According to ML-r²SCAN, La2Ni4CuSn3 (P-4m2) has a root-mean-square Fermi velocity of 3.92 ×10⁵ m/s. According to ML-r²SCAN, LaY2Co9 (R-3m) has a root-mean-square Fermi velocity of 2.24 ×10⁵ m/s. According to ML-r²SCAN, La13Al2 (P-1) has a root-mean-square Fermi velocity of 1.92 ×10⁵ m/s. According to ML-r²SCAN, PtAu2 (Fm-3m) has a root-mean-square Fermi velocity of 9.3 ×10⁵ m/s. According to ML-r2SCAN+U, Ti2Cr8FeSi (Pbam) has a root-mean-square Fermi velocity of 2.12 ×10⁵ m/s. According to ML-r²SCAN, ZrTi2As2 (P4/mbm) has a root-mean-square Fermi velocity of 3.06 ×10⁵ m/s. According to ML-r²SCAN, BaSr2Sm3Ag6 (P4mm) has a root-mean-square Fermi velocity of 4.47 ×10⁵ m/s. According to ML-r²SCAN, Sr2ZnIn (Fm-3m) has a root-mean-square Fermi velocity of 6.15 ×10⁵ m/s. At the ML-r²SCAN level, Cu4SiS5 (I-4) shows a root-mean-square Fermi velocity of 2.41 ×10⁵ m/s. According to ML-r²SCAN, Co2CuBeFe (Cm) has a root-mean-square Fermi velocity of 5.45 ×10⁵ m/s. According to ML-r2SCAN+rVV10, CaLa2SbN (P4/mmm) has a root-mean-square Fermi velocity of 5.23 ×10⁵ m/s. At the ML-r²SCAN level, CoRh5Al4 (P4/mmm) shows a root-mean-square Fermi velocity of 5.06 ×10⁵ m/s. At the ML-r2SCAN+rVV10 level, Rb6Sr6Ca21PtRh (Amm2) shows a root-mean-square Fermi velocity of 2.70 ×10⁵ m/s. According to ML-r²SCAN, BaBe4As3 (P4/mmm) has a root-mean-square Fermi velocity of 5.53 ×10⁵ m/s. At the ML-r²SCAN level, Ba3Zn4In2 (C2/m) shows a root-mean-square Fermi velocity of 3.64 ×10⁵ m/s. According to ML-r²SCAN, Nb2Ga8CoRh (Imm2) has a root-mean-square Fermi velocity of 3.84 ×10⁵ m/s. According to ML-r²SCAN, TiBa6Al2 (Fmmm) has a root-mean-square Fermi velocity of 2.53 ×10⁵ m/s. According to ML-r²SCAN, Ba6AuPb2 (Fmmm) has a root-mean-square Fermi velocity of 3.41 ×10⁵ m/s. At the ML-r²SCAN level, ZrPd3Al2 (P4/mmm) shows a root-mean-square Fermi velocity of 6.25 ×10⁵ m/s. At the ML-r²SCAN level, Ca3Y2Sc4Al3In2 (I4/mmm) shows a root-mean-square Fermi velocity of 2.50 ×10⁵ m/s. According to ML-r²SCAN, ScAg8Zn4 (I4/mmm) has a root-mean-square Fermi velocity of 7.24 ×10⁵ m/s. According to ML-r²SCAN, Pa7Al (Fm-3m) has a root-mean-square Fermi velocity of 3.53 ×10⁵ m/s. At the ML-r²SCAN level, Mg4Zn2Al5 (P2/m) shows a root-mean-square Fermi velocity of 10.3 ×10⁵ m/s. According to ML-r²SCAN, Er3Ba20P6 (Fm-3m) has a root-mean-square Fermi velocity of 1.84 ×10⁵ m/s.